Neural-network predictions for known or invented materials (not simulated directly).

ML-r2SCAN meta-GGA run on Ba9Pa3CuAg2Se18 (Cmm2, #35) finished: m_h* = 2.6 m₀
ML-r2SCAN meta-GGA run on PmUSn3 (Cmmm, #65) finished: shear modulus G = 37 GPa
ML-r²SCAN+rVV10 with HSE06 band edges run on Ag(111) on LiNbO3(11−20) (lithium niobate structure) finished: E_c − E_F at the interface = 0.8 eV
ML-HSE06 hybrid DFT run on BaPd2S4 (P2_1/m, #11), selenium substituting for sulfur (remark: further charges may be stable) finished: (0/-) level relative to the valence band maximum = 1.8 eV